Source of all values: a machine-learned model estimating the named method's output, not calculations or measurements. Some random noise has been added.

Entry for one lithium atom in an interstitial position sitting between the YAs (rock salt) film and the SiGe(100) surface (remark: an idealized interface): ML-predicted r²SCAN dopant segregation energy (positive if the dopant prefers the semiconductor interior to every interface site) = about -0.4 eV.
Q: What is the ML-predicted r²SCAN segregation energy (final minus initial energy as the dopant leaves the semiconductor interior for the best interface site) for substitutional germanium on the Si site at the interface between Ta2Co (relaxed from COD 1524529) and Si(100) (remark: an idealized interface)? A: 0.0 eV.
Using ML-predicted HSE06, we find that the Eb (isolated defects minus complex) for neutral pair from neutral constituents for the O_i–Zn_i center in Ge is about 1.2 eV.
The ML-predicted HSE06 data give the pairing energy for neutral defects (isolated defects minus complex) for Cd substituting for Be paired with the Zn interstitial in wurtzite beryllium monoxide as 1.11 eV.
Method: ML-predicted r²SCAN; property: segregation energy (best interface site versus semiconductor bulk, negative values favour pile-up); structure: an interstitial fluorine atom at an interface site in the a-HfSiO4/Si(100) stack (remark: an idealized interface; a learned potential made the glass); value: about -1.6 eV.
